ML-r2SCAN gives La26Ni67P7 metallic glass (remark: a learned potential made the glass) a density of 7.68 g/cm^3.
ML-HSE06 + SOC gives In0.1875Al0.125Ga0.6875As0.875Sb0.125/AlGaAs (Al content 68.75%) grown on In0.75Al0.25As(001) (remark: this method failed a lab check) a conduction band offset E_c(Al0.6875Ga0.3125As) − E_c(In0.1875Al0.125Ga0.6875As0.875Sb0.125) of 0.51 eV.
ML-PBEsol gives NaPtAsS2 in Cmc21 an estimated band gap of 0.75 eV.
ML-RPBE predicts that the (310) face of Ge1 Ni1 Zn1 in F-43m, #216 has a RPBE-calculated adsorption energy E_ads for OH of -0.20 eV.
ML-r²SCAN+U gives Cu1 Dy1 Ga5 O10 in Ibam, #72 (remark: 4f levels left out) an estimated band gap of 2.21 eV.
ML-r2SCAN gives Ge1 Pd7 Y8 Zn7 in C2, #5 a bulk modulus B_0 of 90 GPa.
ML-r2SCAN gives the (001) face of Ca20 Cu2 Ir5 Mg3 in C2/c, #15 a surface formation energy of 0.60 J/m².
ML-r2SCAN gives Ca4 Ir1 La2 Mn1 in Amm2, #38 a bulk modulus B_0 of 28.0 GPa.